Estimated by a model fitted to DFT

formula; method; remark; work of separation W_sep [J m-2]
P63/mcm Sc5Ge3(10-10) on P-3m1 Ti2O(0001); ML-predicted r2SCAN+rVV10; -; 3.63
film of P63/mmc Ti3AlC2 (0001) on I4/mmm NbPd3 (001); ML-predicted r2SCAN+rVV10; -; 4.74
film of Fm-3m Co2MnSi (111) on F-43m GaAs (111)A; ML-predicted r2SCAN+rVV10; this method failed a lab check: work of separation; 2.69
film of Pm-3m MgAu (110) on Pnma BaCu2Se2 (100); ML-predicted r2SCAN+rVV10; this method failed a lab check: work of separation; 1.52
film of I4/mcm Nb5Ge3 (110) on I4/mmm VNi3 (001); ML-predicted r2SCAN+rVV10; -; 4.65
film of Pm-3m BaMoO3 (100) on Pnma Sb2Se3 (101); ML-predicted r2SCAN+rVV10; this method failed a lab check: work of separation; 0.83
film of Cm InGa3N4 (010) [wurtzite (11-20)] on I-4 ZnAl2Se4 (100); ML-predicted r2SCAN+rVV10; -; 0.57
Pm-3m ScPt3(111) on Fm-3m Al(110); ML-predicted r2SCAN+rVV10; -; 3.49
film of Pmmn TaNi3 (010) on Fm-3m Li2Te (110); ML-predicted r2SCAN+rVV10; this method failed a lab check: work of separation; 1.67
film of I4/mmm In (101) on Fd-3m Ag2MoO4 (111); ML-predicted r2SCAN+rVV10; this method failed a lab check: work of separation; 0.88
film of Cmcm CaTi2O4 (001) on Pm-3m HfRu (110); ML-predicted r2SCAN+rVV10; -; 2.29
film of Pm-3m FeNi3 (100) on P6/mmm ThNi2 (0001); ML-predicted r2SCAN+rVV10; -; 4.48
Sc (0001)/NbO (110) (niobium monoxide structure) interface; ML-predicted r2SCAN+rVV10; this method has passed no lab check, and failed one on pairs that react; 3.84
P63/mmc Be(0001) on Fm-3m Pt(111); ML-predicted r2SCAN+rVV10; -; 5.04
Re (0001)/CoSi (110) (FeSi structure) interface; ML-predicted r2SCAN+rVV10; this method has passed no lab check, and failed one on pairs that react; 4.09
Fm-3m ThO2(111) on C2/c LaNbO4(22-1); ML-predicted r2SCAN+rVV10; -; 1.74
NiAl (110)/B-ended MgB2 (10−14) (aluminium diboride structure) interface; ML-predicted r2SCAN+rVV10; this method has passed no lab check, and failed one on pairs that react; 2.16
P213 PdGa(111) on P63/mmc WSe2(0001); ML-predicted r2SCAN+rVV10; this method failed a lab check: work of separation; 0.87
V (110)/Mo5Si3 (101) (W5Si3 structure) interface; ML-predicted r2SCAN+rVV10; this method has passed no lab check, and failed one on pairs that react; 5.16
Mg (0001)/VSi2 (0001) (C40 structure) interface; ML-predicted r2SCAN+rVV10; this method has passed no lab check, and failed one on pairs that react; 1.95
film of P4/mmm CoPt (100) on P63/mmc Cd (0001); ML-predicted r2SCAN+rVV10; -; 2.65
I4/mcm Ta2B(101) on Pm-3m TmIn3(110); ML-predicted r2SCAN+rVV10; -; 3.08
film of Pnma YCrO3 (001) on Cmc21 Si2N2O (100); ML-predicted r2SCAN+rVV10; -; 3.35
Pm-3m CoGa(110) on C2/m Ni3Sn4(100); ML-predicted r2SCAN+rVV10; -; 2.78